## Ag8SiSe6 [Pna2_1, orthorhombic]
ML-r²SCAN results
electron mass (along c): 0.15 m_e

## cesium francium mercury fluoride (Cs2FrHg2F7) [I4/mmm, tetragonal]
ML-r²SCAN results
electron mass (along c): 0.7 m_e

## strontium diselenite [Pbcn, orthorhombic]
ML-r²SCAN results
electron mass (along c): 1.4 m_e

## copper indium tantalum oxide (Cu2InTaO6) [C2/m, monoclinic]
ML-r²SCAN results
electron mass (along c): 7 m_e

## Cs3VMoPF12 [P21/c]
ML-r2SCAN+U results
electron mass (along c): 27 m_e

## BiCuMnSe2 [I-4m2]
ML-r²SCAN results
electron mass (along c): 1.0 m_e

## Ba5Ge5Sb4Se2O2 [C2, monoclinic]
ML-r2SCAN+rVV10 results
electron mass (along c): 0.8 m_e

## B28Sb3H6I3O12 [Cm, monoclinic]
ML-r2SCAN+rVV10 results
electron mass (along c): 2.2 m_e

## tin gallium oxide (SnGa12O19) [P6_3/mmc, hexagonal]
ML-r²SCAN results
electron mass (along c): 0.6 m_e

## KRb2SbS4 [I-42m, tetragonal]
ML-r2SCAN+rVV10 results
electron mass (along c): 0.8 m_e

## K2Fe2(As2O7)F2 [Pbcn]
ML-r2SCAN+U results
electron mass (along c): 0.5 m_e

## ZrAs2S6 [P4_2/m, tetragonal]
ML-r²SCAN results
electron mass (along c): 0.6 m_e

## cesium zirconium molybdenum oxide (Cs2ZrMo3O12) [C2/c, monoclinic]
ML-r²SCAN results
electron mass (along c): 2.7 m_e

## SrZn2Ta2O8 [P-3]
ML-r²SCAN results
electron mass (along c): 0.6 m_e

## francium cesium thorium bromide (Fr3CsTh2Br12) [Immm, orthorhombic]
ML-r2SCAN+rVV10 results
electron mass (along c): 15 m_e

## La2RbCsPo4 [R-3m, rhombohedral]
ML-r2SCAN+rVV10 results
electron mass (along c): 1.0 m_e

## barium strontium magnesium arsenide (BaSrMgAs2) [Cmc2_1, orthorhombic]
ML-r2SCAN+rVV10 results
electron mass (along c): 0.8 m_e

## C16H14ZnN8 [P2_1/c, monoclinic]
ML-r2SCAN+rVV10 results
electron mass (along c): 5 m_e

## RbK2Bi3S6 [P-3m1]
ML-r2SCAN+rVV10 results
electron mass (along c): 2.2 m_e

## lanthanum aluminum gallium oxide (La3AlGa6O15) [R-3, rhombohedral]
ML-r²SCAN results
electron mass (along c): 0.4 m_e

## V2MnMg2H2Cl14 [C2/c, monoclinic]
ML-r2SCAN+U+rVV10 results
electron mass (along c): 11 m_e

## GaC3N5 [P2_1/c, monoclinic]
ML-r²SCAN results
electron mass (along c): 1.6 m_e

## Sr2SeS [R-3m, rhombohedral]
ML-r2SCAN+rVV10 results
electron mass (along c): 0.4 m_e

## copper niobium oxide (CuNbO4) [Imma, orthorhombic]
ML-r²SCAN results
electron mass (along c): 22 m_e

## Ga2Sr4NaB8O18Br3 [P4_2nm, tetragonal]
ML-r²SCAN results
electron mass (along c): 0.5 m_e

## Sc4BeCrTeS8 [P3m1]
ML-r²SCAN results
electron mass (along c): 3 m_e

## samarium vanadium tungsten oxide (SmVWO7) [I4_1/amd, tetragonal]
ML-r²SCAN results
electron mass (along c): 1.7 m_e

## Hf-Pt-Al-Bi compound Hf2Pt2AlBi [I-42d, tetragonal]
ML-r²SCAN results
electron mass (along c): 1.0 m_e

## strontium platinum oxide (Sr4PtO6) [R-3c, rhombohedral]
ML-r²SCAN results
electron mass (along c): 3 m_e

## BiSr2AsO6 [R-3, rhombohedral]
ML-r²SCAN results
electron mass (along c): 0.4 m_e

## NiTi4P6O24 [R-3, rhombohedral]
ML-r2SCAN+U results
electron mass (along c): 21 m_e

## hydrogen chloride [Cmcm, orthorhombic]
ML-r2SCAN+rVV10 results
electron mass (along c): 0.5 m_e